Machine-learning estimates, not calculations

formula, functional, remark, result
face-centered cubic nickel(100)/cubic erbium antimonide (100) junction, ML-predicted r2SCAN+rVV10, -, separation work 2.58 J/m²
α-W(110)/cubic lithium iodide (111) junction, ML-predicted r2SCAN+rVV10, this method failed a lab check: work of separation, separation work 0.51 J/m²
Chevrel-phase Mo3Te4(10-11)/orthorhombic copper germanide (001) junction, ML-predicted r2SCAN+rVV10, -, separation work 1.07 J/m²
TiAl3-type NbGa3(112)/cubic cadmium sulfide (100) junction, ML-predicted r2SCAN+rVV10, this method failed a lab check: work of separation, separation work 1.4 J/m²
Fm-3m HfO2(111) on I-42d MgGeAs2(100), ML-predicted r2SCAN+rVV10, -, separation work 0.95 J/m²
body-centered cubic lithium(100)/orthorhombic Y4C5(100) junction, ML-predicted r2SCAN+rVV10, -, separation work 1.57 J/m²
tetragonal molybdenum disilicide (001)/orthorhombic yttrium fluoride (010) junction, ML-predicted r2SCAN+rVV10, this method failed a lab check: work of separation, separation work 0.38 J/m²
body-centered cubic niobium(110)/orthorhombic YCuS2(101) junction, ML-predicted r2SCAN+rVV10, this method failed a lab check: work of separation, separation work 2.23 J/m²
interface between yttrium(0001) and lanthanum oxyorthosilicate (−101) (X1 oxyorthosilicate structure), ML-predicted r2SCAN+rVV10, this method failed a lab check: a work of adhesion's change between two substrates, ideal work of separation (W_sep) 1.49 J/m²
orthorhombic LaRh(010)/proustite silver thioarsenite (11-20) junction, ML-predicted r2SCAN+rVV10, this method failed a lab check: work of separation, separation work 1.95 J/m²
Fd-3m YRh2(100) on P4/mmm CoPt(001), ML-predicted r2SCAN+rVV10, -, separation work 4.18 J/m²
orthorhombic Y3Ge5(010)/trigonal silicon ditelluride (10-10) junction, ML-predicted r2SCAN+rVV10, -, separation work 1.29 J/m²